# Output of a DFT surrogate for real and hypothetical materials

Task: estimate the ML-HSE06 with spin–orbit coupling result for the Si0.09375Ge0.90625–AlAs heterointerface on In0.8125Al0.1875As(001) (remark: this method failed a lab check).
Answer: hole barrier from Si0.09375Ge0.90625 into AlAs 1.04 eV

Task: estimate the ML model of the study of adsorption in HSE06 (starting from r²SCAN's structures) result for the (110) face of Ce2ThO6 (cerium thorium oxide) (space group Immm, No. 71).
Answer: E_ad of S using HSE06 1.04 eV

Q: What does an ML model of the study of adsorption in HSE06 (starting from r²SCAN's structures) give for the (10-10) Zr4GeC3 surface (space group P63/mmc, No. 194)?
A: The energy of adsorption of NH3 from the Heyd–Scuseria–Ernzerhof (HSE06) functional is -1.01 eV.

Task: estimate the ML-r²SCAN+rVV10 result for a-Si20.8In15.1O64.2 (remark: a learned potential made the glass).
Answer: formation energy per atom (E_form) -2.47 eV atom⁻¹

Task: estimate the ML-RPBE result for the (103) surface of V4BRu (space group I4/mcm).
Answer: γ_surf 2.92 J m⁻²

Task: estimate the ML-r²SCAN+rVV10 result for a-Mg26Sr24O50 (remark: a learned potential made the glass).
Answer: elastic modulus 74 GPa

Q: What does ML-r2SCAN give for PtHgGe24Ga32P6 (space group P1, No. 1)?
A: The predicted band gap E_g is 0.00 eV.

Q: What does ML-r²SCAN+rVV10 give for the (110) UClTe surface (space group P4/nmm, No. 129)?
A: The electron work function is 3.88 eV.

Q: What does ML-r²SCAN+rVV10 with HSE06 band edges give for Pnma MoO3(100) on R-3m SmSI(0001) (remark: 4f levels left out)?
A: The hole barrier from MoO3 into SmSI is -2.60 eV.

Task: estimate the ML-r²SCAN+rVV10 with HSE06 band edges result for the Ti (0001)/valentinite-structured Sb2O3 (100) interface.
Answer: Schottky barrier Φ_n 1.02 eV

Q: What does ML-PBEsol give for Ni2SiP (space group P21/m, No. 11)?
A: The ρ(300 K) is 15.9 μΩ·cm.

Task: estimate the ML-r²SCAN+rVV10 result for Na2Np4H3S9 (space group P1, No. 1).
Answer: predicted band gap E_g 0.32 eV

Q: What does ML-r2SCAN give for Dy2O2(O2) (space group P-3m1, No. 164)?
A: The shear modulus is 41.4 GPa.

Q: What does ML-r²SCAN+rVV10 give for a-Zr23.3Ta8.6O68.1 (remark: a learned potential made the glass)?
A: The material density is 6.31 g/cm3.

Q: What does ML-HSE06 with spin–orbit coupling give for Si0.71875Ge0.28125/Al0.4375Ga0.5625As on Si0.5Ge0.5(001) (remark: this method failed a lab check)?
A: The electron barrier from Si0.71875Ge0.28125 into Al0.4375Ga0.5625As is 0.53 eV.

Task: estimate the ML-r²SCAN+rVV10 result for the Ce (111)/BaO-ended cubic perovskite-structured BaZrO3 (001) interface (remark: this method failed a lab check).
Answer: reversible work per unit area to separate the interface into two free surfaces 0.99 J m⁻²